Estimates, from a fitted model

compound | ML-estimated band gap [eV]
CsCd4Ga5Se12 = 2.28
Ga₁.₆₉In₀.₃₁O₃ = 4.42
Tm₁.₉Al₀.₁O₃ = 5.70
Cd₀.₈Be₀.₂Se = 2.15
Dy₂Se₂S = 2.12
Na3Sc3Bi2SO8 = 2.79
Ca₀.₉₈La₀.₀₂SnO₃ = 4.65
HfCF8 = 8.80
GaFe(NbO4)2 = 2.31
H2Cd(SeO3)2 = 4.87
NaTm(PS3)2 = 2.69
In₀.₀₂Ga₀.₉₈Sb₀.₉₂₁As₀.₀₇₉ = 0.65
BaLiAs = 1.31
Y3Sm3Tl6Zn2Te14 = 0.98
CuNaCsCl₄ = 2.10
CuIn₂LiS₄ = 2.03